Machine-learning estimates, not calculations

A pair made of Mo substituting for Hf and Ca substituting for Hf in monoclinic hafnium oxide (P21/c, No. 14) was studied in ML-estimated HSE (remark: shallow levels aren't counted), where its transition level above valence band (+3/+2) equals 0.14 eV. A pair made of the Cr interstitial and B substituting for Si in beta-silicon nitride was studied in ML-estimated HSE (remark: shallow levels aren't counted), where its transition level above valence band (+1/0) equals 2.41 eV. Within surrogate HSE, a pair made of vanadium substituting for C and Se substituting for C in zinc-blende silicon carbide (remark: shallow levels aren't counted) is found to have a transition level above valence band (+2/+1) of 2 eV. Within ML-HSE, a pair made of the Na interstitial and the Na interstitial in c-silicon (remark: shallow levels aren't counted) is found to have a transition level above valence band (+2/0) of 0.98 eV.